{"formula": "PdGeSe", "sg": "P21/c", "xc": "ML-r²SCAN", "E_form [eV per atom]": -0.42}
{"formula": "C9H19B10N", "sg": "P1", "xc": "ML-r2SCAN+rVV10", "E_form [eV per atom]": -0.07}